All values below are estimates from a machine-learned model of what the named method would give, not calculations or measurements. Some random noise has been added.

Turning to a defect pair in SiC (F-43m) with the Y_Si substitutional defect next to substitutional H on the C site (remark: all defects neutral), the ML-HSE06 defect-pair binding energy amounts to 2.41 eV.
In ML-r2SCAN, the relaxed separation energy per unit area associated with the interface between Cu(001) and ZnO(10-10) (wurtzite structure) containing 7.0e14 atoms/cm² of S (remark: not checked against measurements) is 0.42 J/m2.
The table lists the ML-HSE06 sequential binding energy (energy with which the preformed neutral cluster holds one further neutral interstitial) for a single Ta interstitial added to a vacancy with three Sb on neighbouring lattice sites in germanium as 2.07 eV.
Modelling N at a site normally held by Si at the interface between Pd and Si(111) (remark: an idealized interface) with ML-r2SCAN, one finds that the minimum segregation energy (interface minus semiconductor interior, at the most favourable site) is -2.0 eV.
Property: interfacial dopant segregation energy; system: As substituting for Si at the boundary between Si(110) and a film of YGe (CrB type) (remark: an idealized interface); ML-r2SCAN value: about -1.03 eV.
Based on ML-r2SCAN, the segregation energy for an interface between Sn and SiGe(110) containing In substituting for Si (remark: an idealized interface) is estimated at about -0.87 eV.
At the ML-r2SCAN+rVV10 level, the work of separation for an interface holding C at a dose of 7.5e14 cm^-2 between Ag(111) and Pd2Si(11-21) (Fe2P structure) (remark: this method has passed no lab check, and failed one on pairs that react) is about 1.5 J/m2.
For reference, the ML-r2SCAN work of separation (relaxed, with the impurity staying on whichever surface gives the lower energy) for the Sb(0001)/MnP-type NiSi(111) stack with Ti at a dose of 3.5e14 cm^-2 between the layers (remark: not checked against measurements) is 1.9 J/m2.
The table lists the ML-r2SCAN+rVV10 relaxed separation work (lower of the values for leaving the impurity on the film or on the substrate) for a film of NiAl(110) on rock salt-type TiC(110) with an amount of S equivalent to 0.14 ML at the interface (remark: this method has passed no lab check, and failed one on pairs that react) as 2.7 J/m2.
The value we adopt for the ML-HSE06 defect-pair binding energy of a pair of adjacent defects in SiGe, ordered as zinc blende (the real alloy is random) comprising an interstitial Au atom and an interstitial Hf atom (remark: all defects neutral) is 1.43 eV.
The table lists the ML-r2SCAN relaxed separation energy per unit area for In(101) on HfN(001) (rock salt structure) with S at 0.83 monolayer coverage between them (remark: not checked against measurements) as 0.9 J/m2.
The total association energy (energy released when the vacancy and all dopants come together, all species neutral) obtained with ML-HSE06 for the vacancy-centred In2Se2V cluster in silicon is about 8.2 eV.
The ML-r2SCAN segregation energy (final minus initial energy as the dopant leaves the semiconductor interior for the best interface site) for Mg occupying one Si site at the boundary between Si(001) and a film of WSi2 (remark: an idealized interface) is -2.5 eV.
Our ML-r2SCAN estimate of the relaxed work of separation for the Ag(111)/SiO2(101) (α-cristobalite structure) stack with Cl impurities at 7.3e14 cm⁻² between the layers (remark: not checked against measurements) is about 0.1 J/m2.
ML-r2SCAN | the Al_i defect at the plane of contact between La and Si(001) (remark: an idealized interface) | dopant segregation energy (positive if the dopant prefers the semiconductor interior to every interface site) | -2.93 eV
Evaluating the neutral-pair binding energy (positive when the pair is more stable than its separate neutral parts) for a complex of H at a site normally held by S and Cr at an interstitial site at nearest-neighbour separation in WS2 (P63/mmc) with ML-HSE06 gives about 1.5 eV.
